Machine-learning estimates, not calculations

[ML-estimated r2SCAN+rVV10] hexagonal Ti5Si3(10-10)/hexagonal NbB2(10-11) junction: work of separation = 4.17 J/m²